# Surrogate-model predictions for real and hypothetical materials (not calculations)

According to ML-RPBE, the (10-10) surface of CuSi2 (P-3) has an adsorption energy of OH by RPBE of -0.69 eV. According to an ML model of the study of adsorption in HSE06 (starting from r2SCAN+rVV10's structures), the (010) surface of CdZn3Te4 (Pmn21) has an adsorption energy of S by HSE06 of 0.75 eV. According to ML-RPBE, the (113̄) surface plane of Ba₂MgMoO₆ (P2₁/c, #14) has an adsorption energy of H by RPBE of -0.49 eV. According to ML-RPBE, the (001) surface of IrMg (P4/nmm) has an adsorption energy of CO by RPBE of -0.59 eV. According to an ML model of the study of adsorption in HSE06+D4 (starting from r2SCAN's structures), the (001) surface plane of ZrSc₂InPd (Pmmm, #47) has an adsorption energy of O by HSE06+D4 of -3.22 eV. According to an ML model of the study of adsorption in HSE06 (starting from r2SCAN+rVV10's structures), the (001) surface plane of SbVO₅ (P4/n, #85) has an adsorption energy of C by HSE06 of 4.33 eV. At the ML-RPBE level, the (110) surface plane of VCr₂PdW₄Se₁₆ (Imma, #74) shows an adsorption energy of CO by RPBE of -0.79 eV. At the ML-r2SCAN level, the (110) surface of MnNi4Cu (P21/m) shows an adsorption energy of NH3 by r2SCAN of -0.92 eV. According to ML-r2SCAN, the (110) surface of Hf3Ti3ZnGa25Pd2 (P4/mmm) has an adsorption energy of H by r2SCAN of -0.28 eV. According to an ML model of the study of adsorption in HSE06+D4 (starting from r2SCAN's structures), the (112) surface plane of Pd₁₂P₂H₅ (P4mm, #99) has an adsorption energy of O by HSE06+D4 of 0.58 eV. According to ML-RPBE, the (001) surface plane of Ca₂Ge₃ (Cmcm, #63) has an adsorption energy of H by RPBE of -0.04 eV. According to ML-RPBE, the (101̄4) surface plane of Cr₂Ti₃Hf₂N₄ (R3̄m, #166) has an adsorption energy of H by RPBE of -0.92 eV. According to an ML model of the study of adsorption in HSE06 (starting from r2SCAN's structures), the (110) surface plane of VNb₂ (I4₁/amd, #141) has an adsorption energy of OH by HSE06 of -1.94 eV. At the ML model of the study of adsorption in HSE06 (starting from r2SCAN+rVV10's structures) level, the (101) surface plane of ZnB₂Te₄ (I4̄, #82) shows an adsorption energy of S by HSE06 of -0.04 eV. At the ML model of the study of adsorption in HSE06 (starting from r2SCAN's structures) level, the (111) surface plane of Co₂RuAl (Fm3̄m, #225) shows an adsorption energy of HCOO by HSE06 of -2.04 eV. According to ML-RPBE, the (0001) surface plane of Li₃AmAs₂ (P3̄m1, #164) has an adsorption energy of O by RPBE of 0.11 eV.